# Estimates from a network trained on simulations for known or invented materials (not first-principles results)

Formula	Method	Remark	Work of interfacial separation [J/m^2]
Fm-3m CaF2(110) on Fm-3m SrSe(100)	ML-r²SCAN+rVV10	this method failed a lab check	0.5
cubic AlP(110)/rhombohedral RbLaSe$_{2}$(10$\bar{1}$4) interface	ML-r²SCAN+rVV10	this method failed a lab check	0.5